Estimates from a network trained on simulations.

[ML-r²SCAN+rVV10 with HSE06 band edges] CaF2 (110)/CaZn2P2 (10-11) junction: VBO (film − the substrate) = -6.1 eV
[ML-r²SCAN+rVV10 with HSE06 band edges] TaC (100)/TiS3 (001) (remark: this method failed a lab check): n-type Schottky barrier = 0.2 eV
[ML-DD-RSH-CAM] β-Ag3VO4, O vacancy (remark: further charges may be stable): (+/0) defect level above the top of the valence band = 1.5 eV
[ML-r²SCAN+D3] amorphous Ga26Si13Sb15S46 (remark: a learned potential made the glass): energy of formation = -0.5 eV/atom
[ML-r²SCAN+rVV10 with HSE06 band edges] monolayer PtS2 on TaSe2 (remark: this method failed a lab check): n-type Schottky barrier = 1.3 eV
[ML-r2SCAN] La2Hg3 [Cmcm]: predicted bandgap = 0.0 eV
[ML-r²SCAN+U] Mn2Zr3O8 [P-3]: K_0 = 144 GPa
[ML-r²SCAN+rVV10] B6As (01-12) with a PbTe (100) overlayer (remark: this method failed a lab check): work per unit area to separate the interface into two free surfaces = 1.4 J m⁻²
[ML-RPBE] ScNi2IrB [P4/mmm], (211) surface: adsorption energy of atomic sulfur at the GGA-RPBE level = -2.3 eV
[ML-r2SCAN] CaZrO3 [C2/c]: K_0 = 122 GPa
[ML-r2SCAN] ZrIr3Ga2 [P2/c]: formation energy from the elements = -0.7 eV/atom
[ML-r2SCAN] bcc Ta, isolated Zr solute atom: enthalpy of solution from the pure element = 0.7 eV
[ML-RPBE] Ag9Mo4B [P63/mmc], (10-10) slab: RPBE E_ad(CH3) = 0.9 eV
[ML-r2SCAN] Fe3O4 [Cmmm], (010) slab: vacuum work function = 4.9 eV
[ML-r2SCAN] Zr2TaZn6 [P6/mmm]: plasma frequency ω_p = 3.7 eV
[ML-r²SCAN+rVV10] Im-3m Nb(100) on Pnma Ir2Si(100) (remark: this method failed a lab check): work per unit area to separate the interface into two free surfaces = 5.8 J m⁻²
[ML-r²SCAN+rVV10] InCuNi5Rh2S6 [C2]: predicted bandgap = 0.0 eV
[ML-r²SCAN+rVV10] BePtSe3 [Pm]: formation energy from the elements = -0.6 eV/atom
[ML-r²SCAN+rVV10] Ge4Te57B39 glass (remark: a learned potential made the glass): density = 4.9 g/cm³
[ML-r²SCAN+rVV10 with HSE06 band edges] Ge4As2Te7 (0001)/CuSbS2 (001) junction: VBO (film − the substrate) = 0.9 eV
[ML-r²SCAN+rVV10] 78WO3–22Y2O3 glass (mol%) (remark: a learned potential made the glass): density = 5.8 g/cm³
[ML-r²SCAN+rVV10 with HSE06 band edges] Pt (111) deposited on monoclinic tungsten trioxide-type WO3 (001): n-type Schottky barrier = 0.4 eV
[ML-r2SCAN] Y8CuP5S3 [P63/mmc]: room-temperature resistivity = 38 μΩ cm
[ML-r2SCAN] stack with a mixed oxide of calcium (75%) and neodymium (25%) between amorphous SiO2 and amorphous HfO2 (remark: a learned potential made the glass; this method failed a lab check; the HfO2 is largely crystalline): ΔVt = -0.81 V